Q: What does ML-r2SCAN give for ZnAlS2 (space group P63/mmc)?
A: The bulk elastic modulus is 47 GPa.

Task: estimate the ML-r2SCAN result for NaTlSi10Se16 (space group Pnna, #52).
Answer: bulk elastic modulus 15 GPa

Task: estimate the ML-HSE06 result for a (21-31)-oriented Na3Ag3As2 surface (space group R-3m, #166) (from the bulk band edges).
Answer: VBM depth below vacuum 3.8 eV

Q: What does ML-r2SCAN with HSE06 band edges give for an Y5Ge3/GaSb(110) stack (remark: this method failed a lab check)?
A: The Schottky barrier to the conduction band is 0.2 eV.

Q: What does ML-r2SCAN+rVV10 give for amorphous Si0.75B0.25O0.98N0.6 (remark: a learned potential made the glass)?
A: The gravimetric density is 2.4 g/cm³.

Q: What does ML-HSE06 + SOC give for the CdSSe (Se fraction 0.5)/In0.375Ga0.625As0.8125Sb0.1875 interface (substrate: GaP(001)) (remark: this method failed a lab check)?
A: The valence band step from In0.375Ga0.625As0.8125Sb0.1875 to CdS0.5Se0.5 is -1.4 eV.

Q: What does ML-r2SCAN give for Lu6In5SbO18 (space group R3, #146)?
A: The modulus of elasticity in shear is 63 GPa.

Task: estimate the ML-r2SCAN+U result for GdVO3 (space group P-1, #2) (remark: without LO-TO splitting).
Answer: maximum zone-center phonon frequency (no LO-TO splitting) 665 1/cm